| Formula | Space group | Method | CBM effective mass [mₑ] |
|---|---|---|---|
| Al(SH)S | Cmc2$_{1}$ | ML-r2SCAN+rVV10 | 0.49 |
| Na3Y3HfS8 | R-3m | ML-r2SCAN+rVV10 | 0.61 |
| NaMnO$_{4}$ | Cmcm | ML-DFT-r2SCAN | 3.0 |
| Ba$_{2}$RhNbO$_{6}$ | Fm$\bar{3}$m | ML-DFT-r2SCAN | 0.49 |
| CsBC$_{3}$ClF$_{9}$ | P1 | ML-DFT-r2SCAN | 3.7 |
| CsMg$_{4}$Sb$_{3}$ | P4/mmm | ML-r2SCAN+rVV10 | 0.36 |
| AgLi$_{3}$S$_{2}$ | C2/m | ML-DFT-r2SCAN | 0.43 |
| Fr2SrCaBr6 | No. 225 | ML-r2SCAN+rVV10 | 0.32 |